GaAlSe2 in P-6m2 | ML-r²SCAN | ε(0): 8.2
PbB2O4 in Pbcn | ML-r2SCAN0 | ε(0): 12.1
LiCaTiNbO6 in R3 | ML-HSE06 | ε(0): 40.9
Sr4Cr3O9 in C2 | ML-r²SCAN | ε(0): 18.3
YMnGaO5 in Pm | ML-r2SCAN+U and HSE06 | ε(0): 14.2
NaN3H in P1 | ML-HSE06 | ε(0): 5.21
FeLu2O4 in P-1 | ML-r2SCAN+U and HSE06 | ε(0): 14.3
Cu2Al2TeSe3 in C2 | ML-r2SCANh | ε(0): 8.7
Mg5Si5Sb6P4 in P-4m2 | ML-r2SCAN and r2SCAN+rVV10 | ε(0): 11.3
LaFeO3 in Pnma | ML-r2SCAN+U and HSE06 | ε(0): 31.6
KCaCrF6 in P-31c | ML-r2SCAN+U and HSE06 | ε(0): 5.26
SnTa2O6 in P2/c | ML-r²SCAN | ε(0): 44.5
Mg2NiNb2O8 in C2/c | ML-r²SCAN | ε(0): 15.9
Cs2K2B10O17 in C2/c | ML-r2SCANh | ε(0): 5.36
Ag2GeF6 in P4_2/mnm | ML-r²SCAN | ε(0): 6.17
La3ScGa6O15 in Pnma | ML-HSEsol | ε(0): 17.5